ML estimates for known or invented materials:

We ran ML-DFT (r2SCAN) on the a-SiO₂/a-HfO₂ heterostructure with a ternary oxide interlayer of 75 cation% La and 25 cation% Ta (remark: a learned potential made the glass; this method failed a lab check; the HfO2 is largely crystalline) and found that its V_t shift is -0.50 V. We ran ML-r²SCAN+rVV10 on RbVSeO5 in P21/c (remark: without LO-TO splitting) and found that its ω_max(Γ) is 987 cm⁻¹. We ran ML-DFT (r2SCAN) on rhombohedral NaLuS₂ in R3̄m and found that its m_h* is 0.9 m_0. When Y2Ga2Sn3 in C2/m is calculated with ML-r²SCAN, quasi-harmonic to first order, the r²SCAN orientation-averaged coefficient of linear thermal expansion at 300 K is 14 ppm/°C. When the S_Zn defect in cubic BeZn₃S₄ in P4̄3m is calculated with ML-r²SCAN with HSE06 band edges (remark: further charges may be stable), the (0/-) charge transition level above the VBM is 2.1 eV. We ran ML-DFT (r2SCAN) on the Ge–Cr exchange defect in orthorhombic Cr₄Ge₃ in Cmcm (charge: 0) and found that its swap energy ΔE_swap for two nearby atoms is 2.0 eV. When tetragonal CdNb₂O₄ in I4₁/amd is calculated with ML-r²SCAN+U, the bulk modulus K is 163 GPa. We ran ML-DFT (r2SCAN) on post-perovskite CaPtO₃ and found that its clamped-ion permittivity ε_∞ computed with the r2SCAN functional is 6.4. When 37.1HfO₂-25.8MgO-12.4Al₂O₃-24.7SiO₂ glass (mol%) is calculated with ML-r²SCAN with HSE06's shift (remark: a learned potential made the glass; this method failed a lab check), the predicted E_g (Tauc) is 5.9 eV. We ran an ML model of a dielectric-dependent hybrid with spin–orbit coupling on β-AlIn0.25Ga0.75O3/β-AlIn0.5Ga0.5O3 on β-Ga2O3(−201) (remark: this method failed a lab check) and found that its barrier height for electrons going from β-AlIn₀.₂₅Ga₀.₇₅O₃ to β-AlIn₀.₅Ga₀.₅O₃ is -0.3 eV. When orthorhombic CdGa₃SiP₅ in C222₁ is calculated with ML-r²SCAN and r²SCAN+rVV10, the high-frequency dielectric constant ε_∞ is 10. We ran ML-DFT (r2SCAN) on orthorhombic Mg₄AlGaAg₂Se₈ in Cmmm (temperature: 300) and found that its isotopically pure average lattice thermal conductivity at 300 K (r2SCAN, BTE) is 1.3 W/m·K. When a-Lu₀.₈Hf₀.₂O₁.₆ on top of 4H-SiC is calculated with ML-r²SCAN with hybrid band edges (remark: a learned potential made the glass; this method failed a lab check), the barrier height for electrons going from 4H-SiC to Lu₀.₈Hf₀.₂O₁.₆ is 0.2 eV. We ran ML-HSE06 with spin–orbit coupling on the In₀.₆₂₅Ga₀.₃₇₅As₀.₇₅P₀.₂₅/GaPSb (Sb fraction 0.4375) heterojunction grown on In₀.₃₇₅Al₀.₆₂₅As(001) (remark: this method failed a lab check) and found that its barrier height for electrons going from In₀.₆₂₅Ga₀.₃₇₅As₀.₇₅P₀.₂₅ to GaP₀.₅₆₂₅Sb₀.₄₃₇₅ is 0.7 eV. We ran ML-r²SCAN with HSE06's shift on Al₀.₇₈Ti₀.₂₂O₁.₂₉₄N₀.₂₁₁ glass (remark: a learned potential made the glass; this method failed a lab check) and found that its predicted E_g (Tauc) is 4.0 eV. We ran ML-r²SCAN+rVV10 with HSE06 band edges on the TlInS₂(0001) (P6₃/mmc)/CuGaSe₂(101) (I4̄2d) interface and found that its barrier height for holes going from TlInS₂ to CuGaSe₂ is 0.5 eV. We ran ML-r²SCAN+rVV10 with HSE06 band edges on the Co_Mg defect in rhombohedral MgAl₂Se₄ in R3̄m (remark: further charges may be stable) and found that its (+/0) charge transition level above the VBM is 0.5 eV. We ran ML-r²SCAN+rVV10 on the (001) surface of Ca2YAgSe4 in P4322 and found that its E_vac − E_VBM is 5.3 eV. We ran ML-DFT (r2SCAN) on orthorhombic Sc₅In₄Pd₅Au₂ in Immm and found that its bulk modulus K is 113 GPa. When a PtSr/a-HfO₂ gate stack is calculated with ML-DFT (r2SCAN) (remark: a learned potential made the glass), the work per unit area to separate the interface without relaxation is 2.2 J/m^2. We ran ML-r²SCAN with HSE06's shift on amorphous Sn53S47 (remark: a learned potential made the glass; this method failed a lab check) and found that its predicted E_g (Tauc) is 0.7 eV. We ran ML-DFT (r2SCAN) on a tetragonal Y₂TiMnSi₂(110) slab in P4̄m2 and found that its E_vac − E_F is 3.4 eV. We ran ML-DFT (r2SCAN) on orthorhombic W₇Se₆S₈ in P222₁ (at 300 K) and found that its lattice thermal conductivity without isotope scattering is 48 W/m·K. We ran ML-r²SCAN with hybrid band edges on a-Ca₀.₇Ga₀.₃O₀.₉₉N₀.₁₁ on top of 4H-SiC (remark: a learned potential made the glass; this method failed a lab check) and found that its barrier height for electrons going from 4H-SiC to Ca₀.₇Ga₀.₃O₀.₉₉N₀.₁₁ is -0.7 eV.